Output of a DFT surrogate for known or invented materials

ML-r2SCAN meta-GGA gives Si<sub>0.76</sub>Al<sub>0.13</sub>Y<sub>0.06</sub>Mg<sub>0.05</sub>O<sub>1.349</sub>N<sub>0.337</sub> glass (remark: a learned potential made the glass) a static relative permittivity ε<sub>r</sub> of 6.29. ML-r2SCAN+rVV10 gives the (010) surface plane of monoclinic BiLa<sub>8</sub>Pt<sub>6</sub>Te (Cm) an E<sub>vac</sub> − E<sub>F</sub> of 3.17 eV. ML-r2SCAN meta-GGA predicts that tetragonal Ba<sub>5</sub>Nb<sub>4</sub>O<sub>15</sub> (P-42m) has a formation enthalpy of -3.19 eV atom⁻¹. ML-r2SCAN+rVV10 predicts that monoclinic CaP<sub>4</sub> (P2<sub>1</sub>/c) has an estimated bandgap of 0.57 eV.